These calculated values have been blurred a little, so none is exact.

Based on approximate HSE06, the association energy (positive if bound) for neutral pair from neutral constituents for the N_O–Sc_Mg pair in MgO is estimated at 5.34 eV.
For S migration by the vacancy mechanism in SrTiO3 (I4/mcm, tetragonal, on O's site, paired with a vacancy of O, charge +2), we find the approximate HSE06 energy of the highest saddle point for an impurity jump to be about 0.55 eV.
Method: approximate r2SCAN+rVV10 with HSE06 band edges; property: valence band offset of Mo0.5W0.5Se2 with respect to MoSi2N4; structure: monolayer MoSi2N4 stacked on monolayer W0.5Mo0.5Se2 (remark: this method failed a lab check: barrier for holes); value: 0.79 eV.
[approximate HSE06] The valence band offset of Al0.5Ga0.5As with respect to GaAs for the Al0.5Ga0.5As/GaAs(001) heterojunction is -0.22 eV.
Evaluating the metastable (4+/5+) level's depth below the conduction band minimum for Al on Hf's site next to C on O's site in HfZrO4 (Pc, an ordered alloy) (remark: the host may rearrange around Al_Hf–C_O(+5); Al_Hf–C_O(+5) may not be converged) with approximate HSE06 gives about 1.91 eV.
Approximate r2SCAN+rVV10 puts the unrelaxed work of adhesion for a Ru(0001) contact to HfS2 monolayer at about 2.08 J m-2.
